# ML estimates for known or invented materials

At the ML-r2SCAN+rVV10 with HSE06 band edges level, a RhTe₂ contact to monolayer ZrS₂ (remark: this method failed a lab check) shows a Schottky barrier height for electrons of 0.31 eV.
At the ML-hybrid DFT (HSE06) level, a N dopant on an O site in K₂ScO₄ (R3̄m, No. 166) (remark: further charges may be stable) shows a (0/−1) thermodynamic transition level above the valence band edge of 2.53 eV.